{"formula": "Sr4ScInH14", "sg": "P-1", "xc": "ML-DFT (r2SCAN)", "mean electron mass [electron masses]": 1.2}
{"formula": "B3As2P", "sg": "I41/a", "xc": "ML-r2SCAN+rVV10", "mean lattice thermal conductivity with one isotope of each element at 300 K by the Boltzmann equation in r2SCAN [W/(m K)]": 211}
{"formula": "C20H32O6", "sg": "C2, no. 5", "case": "O interstitial migration, ion charge: 2, path: the easiest", "xc": "ML-r2SCAN on a learned potential's paths", "migration barrier [eV]": 0.7}
{"formula": "strontium vanadium oxide Sr5V4O15", "sg": "P1, no. 1", "xc": "ML-r2SCAN+rVV10", "predicted band gap [eV]": 2.9}
{"formula": "melt-quenched amorphous Ta0.87Zn0.13O2.305", "xc": "ML-DFT (r2SCAN)", "remark": "a learned potential made the glass", "static dielectric constant": 19}
{"formula": "PbAsVO5", "sg": "C2/m", "case": "(11-1) surface, from the bulk band edges", "xc": "ML-hybrid DFT (HSE06)", "ionization potential [eV]": 6.1}
{"formula": "CsInKLaO4", "sg": "Cc, no. 9", "xc": "ML-DFT (r2SCAN)", "energy of formation [eV per atom]": -2.2}
{"formula": "BaMoO3(111) on top of cubic zinc sulfide (110)", "xc": "ML-r2SCAN+rVV10 with HSE06 band edges", "remark": "this method failed a lab check", "electron barrier [eV]": 1.0}
{"formula": "LaAlGe (lanthanum aluminum germanide)", "sg": "P63/mmc, no. 194", "xc": "ML-DFT (r2SCAN)", "predicted band gap [eV]": 0.0}
{"formula": "a-Zn17.1Ga11.3Si8.4In5O58.2", "xc": "ML-DFT (r2SCAN)", "remark": "a learned potential made the glass", "static dielectric constant": 11}
{"formula": "silver magnesium tin sulfide Ag2MgSnS4", "sg": "I-4, no. 82", "case": "Ga_Sn center", "xc": "ML-r2SCAN with HSE06 band edges", "remark": "further charges may be stable", "transition level above valence band (+1/0) [eV]": 0.1}
{"formula": "BaS2 (barium disulfide)", "sg": "C2/c, no. 15", "case": "N_S center", "xc": "ML-hybrid DFT (HSE06)", "remark": "further charges may be stable", "transition level above valence band (0/-1) [eV]": 1.9}
{"formula": "In3AsO7", "sg": "P21/m", "case": "As migration by the interstitial mechanism, charge: 1, path: the easiest", "xc": "ML-HSE06 on a learned potential's paths", "migration barrier [eV]": 1.2}
{"formula": "Ca4KLi3Se4Te2", "sg": "R-3m, no. 166", "xc": "ML-r2SCAN+rVV10", "predicted band gap [eV]": 2.2}
{"formula": "strontium tantalum fluoride SrTaF7", "sg": "P21/m, no. 11", "xc": "ML-r2SCAN0", "remark": "without LO-TO splitting", "top optical phonon [cm⁻¹]": 688}
{"formula": "SrTa2O6 (strontium metatantalate)", "sg": "P-31m, no. 162", "case": "O vacancy migration, ion charge: -2, path: the easiest", "xc": "ML-r2SCAN on a learned potential's paths", "migration barrier [eV]": 1.1}
{"formula": "gadolinium hexaboride/aluminum nitride (10-10) Schottky contact", "xc": "ML-r2SCAN with HSE06 band edges", "remark": "this method failed a lab check; 4f levels left out", "electron barrier [eV]": 2.3}
{"formula": "Ag(111) on YTaO4(−111) (M′-fergusonite structure)", "xc": "ML-r2SCAN+rVV10 with HSE06 band edges", "electron barrier [eV]": 1.7}
{"formula": "S5SiZn2", "sg": "Imm2, no. 44", "xc": "ML-DFT (r2SCAN)", "mean lattice thermal conductivity with one isotope of each element at 300 K by the Boltzmann equation in r2SCAN [W/(m K)]": 7}
{"formula": "melt-quenched amorphous Ga15Ge12Se60Te13", "xc": "ML-r2SCAN+D3", "remark": "a learned potential made the glass", "predicted gap without tail states [eV]": 1.4}
{"formula": "manganese rhodium sulfide MnRh3S4", "sg": "Fmmm, no. 69", "xc": "ML-r2SCAN+rVV10", "bulk modulus [GPa]": 106}
{"formula": "beryllium cadmium tin arsenide BeCdSn2As4", "sg": "I-4, no. 82", "case": "Tm_Cd center", "xc": "ML-r2SCAN+rVV10 with HSE06 band edges", "remark": "further charges may be stable; 4f levels left out", "transition level above valence band (+1/0) [eV]": 0.8}
{"formula": "melt-quenched amorphous As37In21Sb36Se6", "xc": "ML-r2SCAN+rVV10", "remark": "a learned potential made the glass", "density [g/cm³]": 6.0}
{"formula": "ruthenium aluminide (110)/silicon nitride (0001) (β-silicon nitride type) interface", "xc": "ML-r2SCAN+rVV10 with HSE06 band edges", "electron barrier [eV]": 3.9}